# Learned estimates of DFT results for possibly hypothetical materials (not calculations)

| Crystal | Symmetry | Case | Functional | Result |
|---|---|---|---|---|
| Sr2NiZnAs | P4/mmm | - | ML-r²SCAN | interband ε2 (1 eV) 13.0 |
| Y10Sn3H3 | P-62m, hexagonal | - | ML-r2SCAN+rVV10 | cohesive energy 4.46 eV/atom |
| ScAgNiF6 | P-31c, trigonal | - | ML-r2SCAN+U | elastic constant (C44) 16.3 GPa |
| Zn2Ag3Ge3Bi3S15 | Pnc2, orthorhombic | - | ML-r²SCAN | r2SCAN gap without the coupling 1.19 eV |
| C12H10ClIN2 | P-1, triclinic | - | ML-r2SCAN+rVV10 | formation energy with spin-orbit coupling -0.01 eV/atom |
| Sc4Pt2Ag | R-3 | - | ML-r²SCAN | states at Fermi level with spin-orbit coupling 0.75 per eV per atom |
| NaBaP | P-62m, hexagonal | T = 300 K | ML-r2SCAN+rVV10 | lattice thermal conductivity in 100 nm grains 1.56 W/(m K) |
| SnAsSe | P21/c | - | ML-DD-r2SCANH with spin-orbit coupling | excess of the least direct gap over the band gap by DD-r2SCANH 0.230 eV |
| Ra3Rh4O9 | R3, rhombohedral | - | ML-r²SCAN | electron polaron mass 5.8 m_e |
| Cu2BeSnSe4 | I-42m, tetragonal | - | ML-r²SCAN | states at Fermi level 0.0170 per eV per atom |
| Zn2Sn2AsP3 | C2, monoclinic | T = 300 K | ML-r2SCAN+rVV10 | four phonon percent of heat carrying phonons scattering 11.3 |
| PtIr6In5 | Cmmm, orthorhombic | - | ML-r²SCAN | cohesive energy 5.13 eV/atom |